Values estimated by a neural network for possibly hypothetical materials (not calculations).

| Compound | Symmetry | System | Method | Remark | Result |
|---|---|---|---|---|---|
| monoclinic Ba<sub>2</sub>YBiO<sub>6</sub> | P2<sub>1</sub>/c | - | ML-r²SCAN | - | incompressibility 126 GPa |
| triclinic MgTaN<sub>3</sub> | P1 | tantalum vacancy | ML-r2SCAN with HSE06 band edges | further charges may be stable | trap level E<sub>t</sub> − E<sub>v</sub> (0/+) 1.2 eV |